ML estimates for possibly hypothetical materials (not first-principles results).

Co₂Li₄Si₃O₁₀ (space group C2/c) | ML-r²SCAN+U, with HSE06's ε∞ | static dielectric constant: 7.0
Gd2Zr2O7 (space group Fd-3m) | ML-r²SCAN, with HSE06's ε∞ | static dielectric constant: 40.6